Estimates, from a fitted model

For each compound: ML-estimated band gap [eV]; ML-estimated volume per atom [Å³]; ML-estimated Debye temperature Θ_D [kelvins]; ML-estimated linear thermal expansion coefficient [10⁻⁶/K]
Gd2Ge2Co2O9 is 3.3, 12.31, 420, 9.1
YB2BrO4 is 5.7, 13.53, 410, 11.2
AgCu3ScTe4 (silver copper scandium telluride) is 0.66, 24.0, 200, 13.6
PrAlSeO5 is 4.8, 13.50, 410, 12.7
Sb2PbSe0.02O5.98 is 3.5, 14.42, 330, 8.1
GdP3(PbO4)3 is 4.6, 13.79, 320, 12.1
Sr3Ti1.94Sn0.06O7 is 3.4, 12.95, 520, 11.5
Ni(BrO3)2 is 3.9, 13.97, 290, 28.9